Surrogate-model predictions

zinc-blende InP, Se_P-K_i pair by estimated HSE06 -> binding energy (positive if they attract) (Se_P(+1) + K_i(+1) → Se_P–K_i(+2)) -0.37 eV
rutile GeO2 (P42/mnm), V_Ge vacancy beside substitutional Sc on the Ge sublattice by estimated HSE06 (remark: shallow levels aren't counted) -> 0/-1 charge-state transition energy above the VBM 1.28 eV
rock-salt MgO, nearest-neighbour pair of As occupying one O site and Fe occupying one Mg site by ML-estimated HSE06 (remark: shallow levels aren't counted) -> transition level above valence band (0/-1) 4.19 eV
c-In2O3, interstitial In beside Mo in place of one In atom by estimated HSE06 (remark: shallow levels aren't counted) -> transition level above valence band (+2/+1) 2.25 eV
monoclinic HfO2 (P21/c), nearest-neighbor pair of a Hf atom at an interstitial site and a Sn_Hf substitution by estimated HSE06 (remark: shallow levels aren't counted) -> (0/-1) level measured from the valence band maximum 5.03 eV
zinc-blende CdTe, Zr interstitial in the +1 charge state by ML-estimated r2SCAN -> rate-limiting migration barrier 1.22 eV
cubic BAs (F-43m), one C atom in place of a host As atom directly beside the Mo_B substitutional defect by estimated HSE06 -> binding energy with pair and constituents neutral 2.39 eV
CuAu-I ordered InGaAs2 (P-4m2), Cl substituting for As next to Cu in place of one Ga atom, an ordered alloy by surrogate HSE06 -> binding energy (positive if they attract) (between neutral defects) 2.55 eV
c-silicon, vanadium at an interstitial site next to substitutional sulfur by estimated HSE06 (remark: shallow levels aren't counted) -> (+/0) donor level above the valence band 0.92 eV
θ-Al2O3, Cl-on-O substitution as a nearest neighbour of N substituting for O by estimated HSE06 -> defect-pair binding energy for Cl_O(+1) + N_O(0) → Cl_O–N_O(+1) 0.13 eV
Hf0.5Zr0.5O2 in hafnia's polar orthorhombic form, with Hf and Zr in alternate (001) planes, Be_Zr-Ti_Zr pair by surrogate HSE06 (remark: shallow levels aren't counted) -> position of the -1/-2 level above the VBM 1.37 eV
diamond (C), Ru occupying one C site next to the Ti_C substitutional defect by surrogate HSE06 (remark: shallow levels aren't counted) -> CBM-referenced depth of ε(+2/+1) 3.81 eV
bixbyite Sc2O3, Mn_Sc substitutional defect immediately neighbouring As occupying one Sc site by surrogate HSE06 -> binding energy (positive if they attract) (As_Sc(-2) + Mn_Sc(-2) → As_Sc–Mn_Sc(-4)) -0.11 eV
monoclinic Ga2O3, interstitial Co next to interstitial Fe by ML-predicted HSE06 -> charge-conserving binding energy for Co_i(+1) + Fe_i(+1) → Co_i–Fe_i(+2) -0.3 eV
wurtzite GaN, 1NN complex of F at a site normally held by N with substitutional Re on the Ga site by surrogate HSE06 (remark: shallow levels aren't counted) -> depth of the +4/+3 level below the CBM 2.66 eV
wurtzite BeO (P63mc), Ge_Be-N_O pair by ML-estimated HSE06 -> pair binding energy (Ge_Be(+2) + N_O(-1) → Ge_Be–N_O(+1)) 3.1 eV
rutile SnO2 (P42/mnm), P on O's site next to Se on O's site by estimated HSE06 -> binding energy (positive if they attract) (P_O(+3) + Se_O(0) → P_O–Se_O(+3)) 0.97 eV
w-AlN, Mn on Al's site next to Ti on Al's site by ML-HSE06 (remark: shallow levels aren't counted) -> position of the 0/-1 level above the VBM 4.03 eV
rutile TiO2, Te_O substitution beside selenium substituting for oxygen by ML-HSE06 (remark: shallow levels aren't counted) -> transition level above valence band (+4/+2) 1.21 eV
hafnon (HfSiO4), 1NN complex of In occupying one Si site with the Lu_Si substitutional defect by ML-HSE06 -> complex binding energy, In_Si(+1) + Lu_Si(+1) → In_Si–Lu_Si(+2) 0.42 eV
monoclinic ZrO2, complex of a Na_Zr substitution and Y substituting for Zr by estimated HSE06 (remark: shallow levels aren't counted) -> ε(-1/-2) referenced to the valence band edge 1.11 eV
germanium, Bi on Ge's site next to Cl on Ge's site by ML-HSE06 -> binding energy for all-neutral constituents 1.43 eV
beta-Si3N4, Ba_Si-Ti_Si complex by surrogate HSE06 -> complex binding energy for total charge -3 -0.69 eV
LiTaO3 (R3c), I hopping via vacancies, rhombohedral, on O's site, paired with a vacancy of O, charge +1 by ML-estimated r2SCAN -> migration enthalpy 3.39 eV
α-quartz SiO2, nearest-neighbor pair of C on the O site and Ag replacing a Si atom by ML-predicted HSE06 -> complex binding energy, Ag_Si(0) + C_O(+2) → Ag_Si–C_O(+2) 8.08 eV
4H-SiC, single Y atom replacing C and S occupying one C site on neighbouring sites by surrogate HSE06 (remark: shallow levels aren't counted) -> +4/+3 level relative to the VBM 0.01 eV
rhombohedral perovskite LaAlO3, W at a site normally held by Al in the first coordination shell of C substituting for O by surrogate HSE06 -> association energy for C_O(+2) + W_Al(+3) → C_O–W_Al(+5) -0.16 eV
La2O3, vacancy-assisted C on O sites (with V_O) with charge -2, hexagonal by surrogate r2SCAN -> migration energy 2.19 eV
c-BN, nearest-neighbor pair of W on the B site and Si replacing a B atom by estimated HSE06 (remark: shallow levels aren't counted) -> +1/0 thermodynamic level (from VBM) 4.18 eV
antiferrodistortive SrTiO3, Mg_Ti-Mn_i complex by estimated HSE06 (remark: shallow levels aren't counted) -> -1/-2 level relative to the VBM 2.84 eV
bixbyite Y2O3, B occupying one Y site and the C_O substitutional defect side by side by ML-HSE06 -> binding energy (positive if they attract) (B_Y(0) + C_O(-2) → B_Y–C_O(-2)) 1.48 eV
InGaZnO4 (P2/m), Ti on the In sublattice immediately neighbouring H at an interstitial site, an ordered alloy by estimated HSE06 -> binding energy (positive if they attract) (between neutral defects) -0.19 eV